Rough figures, taken from calculations and perturbed at random.

Going by approximate r²SCAN with HSE06 band edges, the φBp for NbB on top of GaAs(001) (remark: this method failed its lab check) should be 0.38 eV.
The shift in the Schottky barrier for electrons obtained with approximate HSE06 with spin–orbit coupling for the S dopant occupying Si site 1 in plane 1 of an amorphous Ti0.33Si0.67 contact to Si (2 Ti and 3 Si nearest neighbors, sample 1) is about -0.25 eV.
The binding energy of the complex ((Cl_O-Fe_Ga)[0] formed from Cl_O[1+] + Fe_Ga[1−], energy cost of separating the pair) that approximate r2SCAN meta-GGA assigns to a Cl_O-Fe_Ga pair in monoclinic Ga2O3 is about 1.07 eV.
With exchange and correlation described by approximate r²SCAN+rVV10 with HSE06 band edges, the conduction band offset (top layer relative to the bottom layer) for a bilayer with BiTeCl on top of MoTe2 (remark: unreliable, as it has next to no gap) is -1.51 eV.
If approximate HSE06 hybrid DFT is used for a H_i-H_i pair in zincblende GaAs, the resulting binding energy of the complex (Fermi energy at the conduction band edge, energy cost of separating the pair) is about 1.4 eV.
